Surrogate-model predictions

Calculations on Mn on Si's site next to interstitial K in 4H-SiC in P63mc with surrogate HSE06 yield a binding energy (positive if they attract) (between neutral defects) of 2.55 eV.
Calculations on a Ca<sub>Hf</sub>-N<sub>i</sub> pair in m-hafnia with ML-HSE06 yield a binding energy (positive if they attract) (Ca_Hf(-2) + N_i(+2) → Ca_Hf–N_i(0)) of 1.7 eV.
With surrogate HSE06, we obtain for a Cl<sub>Si</sub>-Cu<sub>i</sub> pair in diamond cubic silicon a binding energy (positive if they attract) (Cl_Si(0) + Cu_i(0) → Cl_Si–Cu_i(0)) of 1.44 eV.
With estimated HSE06, we obtain for Cd on Ga's site next to F on As's site in zinc-blende GaAs in F-43m a binding energy (positive if they attract) (Cd_Ga(-1) + F_As(+2) → Cd_Ga–F_As(+1)) of 1.32 eV.
Calculations on As on In's site next to Lu on In's site in zinc-blende InP in F-43m with surrogate HSE06 yield a binding energy (positive if they attract) (As_In(0) + Lu_In(0) → As_In–Lu_In(0)) of 0.2 eV.
With estimated HSE06, we obtain for Cl on Se's site next to Fe on W's site in 2H-WSe2 in P63/mmc a binding energy (positive if they attract) (Cl_Se(+1) + Fe_W(0) → Cl_Se–Fe_W(+1)) of 0.29 eV.
Calculations on a Be<sub>Si</sub>-Zr<sub>Si</sub> pair in α-quartz silica with ML-estimated HSE06 yield a binding energy (positive if they attract) (Be_Si(-1) + Zr_Si(0) → Be_Si–Zr_Si(-1)) of 0.57 eV.
With surrogate HSE06, we obtain for a Na<sub>Zn</sub>-Te<sub>O</sub> pair in wurtzite zinc oxide in P6<sub>3</sub>mc a binding energy (positive if they attract) (Na_Zn(-1) + Te_O(+1) → Na_Zn–Te_O(0)) of 1.02 eV.